CeHoO2Te in I4mm / ML-r2SCAN shifted to the HSE06 gap / real part of the refractive index for E ∥ c at 589 nm: 2.34